Crystal, Symmetry, Case, Theory, Remark, (1−/0) CTL above the VBM [eV]
CdO, F-43m, N on O's site, ML-DFT-HSE06, further charges may be stable, 1.2
Cd2SeS, "P2_13, no. 198", Vac_Se, ML-DFT-HSE06, further charges may be stable, 2.1
Cs4SnS4, "P-43n, no. 218", P_S, ML-DFT-HSE06, further charges may be stable, 2.1
Ca6Sb2AsP, "P2_1/c, no. 14", O_Sb, ML-DFT-HSE06, further charges may be stable, 1.6